Properties predicted by machine learning for possibly hypothetical materials (not first-principles results).

Calculations on Ga<sub>5</sub>Mn<sub>5</sub>Pd<sub>6</sub>Rh<sub>2</sub>Si<sub>2</sub> (space group F-43m, cubic) with ML-r2SCAN yield a formation energy of -0.54 eV/atom.
Calculations on amorphous SiO2/HfO2 with an oxide layer of 75% Ga and 25% Ac with ML-r2SCAN (remark: a learned potential made the glass; this method failed a lab check; the HfO2 is largely crystalline) yield a threshold shift of -0.159 V.
With ML-HSE06, on the structure from r²SCAN, we obtain for AuBa<sub>3</sub>O<sub>4</sub> (space group Pmma, orthorhombic) an electronic permittivity in HSE06 of 4.52.
Calculations on InMnSb<sub>14</sub> (space group P4/mmm, tetragonal) with ML-r2SCAN yield a plasma frequency of 4.94 eV.
With ML-r²SCAN+rVV10, we obtain for ZrSiS(001) [P4/nmm]/Mg<sub>3</sub>Sb<sub>2</sub>(0001) [P-3m1] (remark: this method failed a lab check) a work of separation of 0.59 J/m².
With ML-r²SCAN with HSE06 band edges, we obtain for the interface between ZrN and AlGaN<sub>2</sub>(0001) (remark: this method failed a lab check) an electron barrier of 1.83 eV.
Calculations on the (101) surface of ZnLaAl2SiN5 (space group P21) with ML-r2SCAN yield an ionization potential of 4.11 eV.
Calculations on SrYAgSeS2 (space group Cmcm) with ML-r²SCAN+rVV10 yield an estimated band gap of 1.90 eV.
With ML-r²SCAN+rVV10, we obtain for Na(H3PO4)(HSeO4) (space group P21) an electron effective mass of 0.77 m_e.
With ML-r2SCAN, we obtain for Hf<sub>4</sub>Ru<sub>16</sub>Ti<sub>9</sub>Y<sub>3</sub> (space group Pmmm, orthorhombic) a plasma frequency of 4.00 eV.
Calculations on CaO<sub>3</sub>Si (space group P-1, triclinic) with ML-r2SCAN yield an electronic permittivity of 2.76.
With ML-HSE06 + SOC, we obtain for In0.4375Ga0.5625As0.75Sb0.25/In0.5625Ga0.4375As0.625P0.375 on InP(001) (remark: this method failed a lab check) an electron barrier from the first layer into the second of 0.06 eV.
With ML-r²SCAN+rVV10, we obtain for Li<sub>2</sub>MgSe<sub>4</sub>Sn (space group Pc, monoclinic) (temperature: 300) a mean lattice thermal conductivity with one isotope of each element at 300 K by the Boltzmann equation in r2SCAN of 4.5 W/(m K).
With ML-r2SCAN, we obtain for O<sub>15</sub>S<sub>3</sub>Se<sub>2</sub>Te<sub>10</sub> (space group Pmn2<sub>1</sub>, orthorhombic) an electron effective mass of 1.66 m_e.
Calculations on Mg<sub>Ga</sub> in GaP (space group P6<sub>3</sub>mc, hexagonal) with an ML model of the study of a defect (r²SCAN, against HSE06's band edges) (remark: further charges may be stable) yield a defect's formation energy in mid-gap, under the growth that favours it of 0.28 eV.
Calculations on BGe<sub>2</sub>Zr<sub>6</sub> (space group P-62m, hexagonal) with ML-HSE06 yield an estimated band gap of 0.00 eV.
With ML-r²SCAN+rVV10 with HSE06 band edges, we obtain for the Nb(110)/single-layer MoSSe (S side down) junction (remark: this method failed a lab check) an electron barrier of 0.66 eV.
With ML-r2SCAN, we obtain for Al<sub>2</sub>AuMg<sub>8</sub> (space group Immm, orthorhombic) a formation energy of -0.11 eV/atom.
With ML-HSE06 + SOC, we obtain for the AlGaSb (68.75% Al)/In<sub>0.5625</sub>Al<sub>0.4375</sub>As<sub>0.75</sub>P<sub>0.25</sub> heterojunction, coherently strained to (001)-oriented Al<sub>0.8125</sub>Ga<sub>0.1875</sub>Sb (remark: this method failed a lab check) a hole barrier from the first layer into the second of 0.37 eV.
With ML-RPBE, we obtain for the (001) surface of Cr<sub>2</sub>Ge<sub>3</sub>Ni<sub>4</sub>Ta (space group P-4m2, tetragonal) an adsorption energy of H by RPBE of -0.33 eV.
With ML-r²SCAN+rVV10 with HSE06 band edges, we obtain for the GeTe(100) [Fm-3m]/Y<sub>3</sub>TaO<sub>7</sub>(010) [C222<sub>1</sub>] interface a valence offset (film less substrate) of 3.23 eV.
Calculations on dilute-limit Mo incorporation in Ir (space group P6<sub>3</sub>/mmc, hexagonal) with ML-r2SCAN yield a heat of solution from its element of -1.26 eV.
With ML-HSE06 + SOC, we obtain for the GaSb/CdS<sub>0.6875</sub>Se<sub>0.125</sub>Te<sub>0.1875</sub> heterojunction, coherently strained to (110)-oriented GaSb (remark: this method failed a lab check) a hole barrier from the first layer into the second of 1.44 eV.
Calculations on Cu3Au(111) on NaTaO3(001) (orthorhombic perovskite structure) with ML-r²SCAN+rVV10 (remark: this method failed a lab check) yield a work of separation of 0.75 J/m².
Calculations on the AlAs/In<sub>0.4375</sub>Al<sub>0.5625</sub>As<sub>0.5</sub>P<sub>0.5</sub> heterojunction, coherently strained to (001)-oriented In<sub>0.25</sub>Al<sub>0.75</sub>As with ML-HSE06 + SOC (remark: this method failed a lab check) yield a hole barrier from the first layer into the second of 0.02 eV.
Calculations on C<sub>2</sub>N<sub>10</sub>Ti<sub>9</sub>Tm<sub>3</sub> (space group Amm2, orthorhombic) with ML-r2SCAN yield a resistivity at 300 K of 34.9 μΩ cm.
With ML-r2SCAN, we obtain for B<sub>3</sub>O<sub>6</sub>Tb (space group Cc, monoclinic) (remark: without LO-TO splitting) a highest zone-center phonon of 1520 cm-1.
With ML-RPBE, we obtain for the (100) surface of Ga<sub>3</sub>Sc<sub>4</sub>Zr (space group Cmmm, orthorhombic) an adsorption energy of N by RPBE of -2.62 eV.
Calculations on the β-(Al<sub>0.25</sub>Ga<sub>0.75</sub>)<sub>2</sub>O<sub>3</sub>/β-(Al<sub>0.75</sub>In<sub>0.25</sub>)<sub>2</sub>O<sub>3</sub> heterojunction, coherently strained to (−201)-oriented β-Al<sub>0.5</sub>Ga<sub>1.5</sub>O<sub>3</sub> with an ML model of a dielectric-dependent hybrid + SOC (remark: this method failed a lab check) yield a hole barrier from the first layer into the second of -0.02 eV.
Calculations on Ag(111) on Ti-ended TiB2(0001) (aluminium diboride structure) with ML-r²SCAN+rVV10 (remark: this method failed a lab check) yield a work of separation of 3.38 J/m².
With ML-HSE06, we obtain for La<sub>Ba</sub> in BaBi<sub>4</sub>Mg<sub>5</sub> (space group P-3m1, trigonal) (remark: further charges may be stable) a transition level above valence band (+1/0) of 0.60 eV.
With ML-HSE06 + SOC, we obtain for the SiGe (46.875% Ge)/Al<sub>0.0625</sub>Ga<sub>0.9375</sub>P<sub>0.875</sub>Sb<sub>0.125</sub> heterojunction, coherently strained to (001)-oriented GaP (remark: this method failed a lab check) an electron barrier from the first layer into the second of 0.26 eV.